Output of a DFT surrogate (not first-principles results):

Calculations on a NiGa contact to InP (100) with ML-r2SCAN yield an interfacial energy of 0.80 J/m^2.

Calculations on NbO on Si(111) with ML-r2SCAN yield an interfacial energy of -0.48 J/m^2.

With ML-r2SCAN, we obtain for a Ru$_{2}$B$_{3}$ contact to AlN (000$\bar{1}$) an interfacial energy of 1.98 J/m^2.

Calculations on an AgZn contact to 3C-SiC (100) with ML-r2SCAN yield an interfacial energy of 1.73 J/m^2.

Calculations on a TiIr contact to GaN (000$\bar{1}$) with ML-r2SCAN yield an interfacial energy of 0.26 J/m^2.

Calculations on a Mo contact to GaN (0001) with ML-r2SCAN yield an interfacial energy of 1.62 J/m^2.

Calculations on a ZrNi$_{2}$Si$_{2}$ contact to H-terminated diamond (111) with ML-r2SCAN yield an interfacial energy of 0.94 J/m^2.

With ML-r2SCAN, we obtain for an YCo$_{3}$ contact to ZnO (0001) an interfacial energy of -3.84 J/m^2.

Calculations on a Ti$_{2}$AlC contact to Si (110) with ML-r2SCAN yield an interfacial energy of -0.36 J/m^2.

Calculations on an YRh$_{2}$ contact to AlGaN$_{2}$ (10$\bar{1}$0) with ML-r2SCAN yield an interfacial energy of 1.00 J/m^2.

With ML-r2SCAN, we obtain for a Pd$_{2}$B contact to AlGaAs$_{2}$ (110) an interfacial energy of 0.51 J/m^2.

Calculations on a Ti$_{3}$SiC$_{2}$ contact to 3C-SiC (100) with ML-r2SCAN yield an interfacial energy of 0.94 J/m^2.

Calculations on a Zr$_{3}$Ga$_{2}$ contact to ZnO (0001) with ML-r2SCAN yield an interfacial energy of -4.21 J/m^2.

With ML-r2SCAN, we obtain for a RuB$_{2}$ contact to AlGaN$_{2}$ (000$\bar{1}$) an interfacial energy of 1.89 J/m^2.

Calculations on NbNi3 on BeTe(001) with ML-r2SCAN yield an interfacial energy of 1.29 J/m^2.

With ML-r2SCAN, we obtain for a LuB$_{2}$ contact to Ge (100) an interfacial energy of 1.13 J/m^2.

Calculations on AuSn on Ge(110) with ML-r2SCAN yield an interfacial energy of 0.63 J/m^2.

Calculations on a Ti$_{3}$Rh$_{5}$ contact to AlAs (001) with ML-r2SCAN yield an interfacial energy of 0.86 J/m^2.

Calculations on a LaPd$_{3}$ contact to GaAs (100) with ML-r2SCAN yield an interfacial energy of 0.04 J/m^2.

Calculations on TiNi on Si(110), with segregated In with ML-r2SCAN yield an interfacial energy of 0.16 J/m^2.

With ML-r2SCAN, we obtain for a VPt$_{3}$ contact to GaN (000$\bar{1}$) an interfacial energy of 1.30 J/m^2.

Calculations on Ti5Si3 on ZnSe(110) with ML-r2SCAN yield an interfacial energy of 0.55 J/m^2.

With ML-r2SCAN, we obtain for a Zr$_{5}$Pb$_{3}$ contact to Ge (100) an interfacial energy of -0.35 J/m^2.

With ML-r2SCAN, we obtain for a PdGa contact to InAlP$_{2}$ (001) an interfacial energy of 0.90 J/m^2.